Crystal & Space group & System & Functional & Remark & Result \\
\hline
gamma-lithium thiophosphate & - & lithium diffusion via vacancies, ion charge: 1, path: the easiest & ML-HSE06 on a learned potential's paths & - & migration energy 0.4 eV \\
CuZn (110)–CaO (001) interface & - & - & ML-r2SCAN+rVV10 with HSE06 band edges & - & Φ_Bn 2.9 eV \\
Cu8Se2Te9U & Immm & - & ML-r2SCAN+rVV10 & - & modulus of rigidity 18 GPa \\
1L MoSe2/Pb (111) interface & - & - & ML-r2SCAN+rVV10 with HSE06 band edges & this method failed a lab check & Φ_Bn 0.5 eV \\